Estimates from a network trained on simulations for real and hypothetical materials (not first-principles results).

- La₂Co₂Cu (space group Immm, No. 71): ML-r2SCAN plasma frequency 2.60 eV